Machine-learning estimates, not calculations

When I4/mmm In(101) on R-3m Ba2NF(10-14) is calculated with surrogate r²SCAN+rVV10 (remark: this method failed a lab check: work of separation), the work of separation is 1.04 J/m². When the Ca (111)/NaF (110) (rock salt type) interface is calculated with surrogate r²SCAN+rVV10 (remark: this method failed a lab check: a work of adhesion's change between two substrates), the work of separation is 0.73 J/m². When rhombohedral CaCN2 (01-12) on a tetragonal ZnAl2Se4 (100) substrate is calculated with surrogate r²SCAN+rVV10, the work of separation is 0.22 J/m². When Pnma Ni2Ge(100) on P-6m2 WN(0001) is calculated with surrogate r²SCAN+rVV10, the work of separation is 4.34 J/m². We ran surrogate r²SCAN+rVV10 on cubic LaRh2 (111) on a hexagonal ZrB2 (0001) substrate and found that its work of separation is 4.61 J/m². When cubic Ir (111) on a cubic ThRh3 (100) substrate is calculated with surrogate r²SCAN+rVV10, the work of separation is 4.72 J/m². We ran surrogate r²SCAN+rVV10 on cubic ZrRu (100) on a tetragonal BaHCl (001) substrate (remark: this method failed a lab check: work of separation) and found that its work of separation is 0.95 J/m². We ran surrogate r²SCAN+rVV10 on I4/mcm Ir3Si(001) on P63/mmc Ho(10-10) and found that its work of separation is 4.85 J/m². We ran surrogate r²SCAN+rVV10 on cubic PdSb2 (110) on a monoclinic HfSe3 (001) substrate (remark: this method failed a lab check: work of separation) and found that its work of separation is 0.73 J/m². We ran surrogate r²SCAN+rVV10 on Al3Sc(111) on CeO2(111) (fluorite structure) (remark: this method failed a lab check: a work of adhesion's change between two substrates) and found that its work of separation is 1.89 J/m². We ran surrogate r²SCAN+rVV10 on tetragonal CuBSe2 (101) on an orthorhombic GdScO3 (100) substrate and found that its work of separation is 1.24 J/m². When cubic MgAu (110) on a tetragonal CuBSe2 (101) substrate is calculated with surrogate r²SCAN+rVV10 (remark: this method failed a lab check: work of separation), the work of separation is 1.14 J/m².